Learned estimates of DFT results for real and hypothetical materials (not first-principles results).

We ran ML-HSE06 on Fe4 Mn14 O51 Pb7 Ta2 (P1, #1) and found that its electronic permittivity is 6.23.

When Pm-3m SmRh(111) on P4/nmm BaHI(001) is calculated with ML-r2SCAN+rVV10 (remark: this method failed a lab check), the work of separation is 0.74 J/m².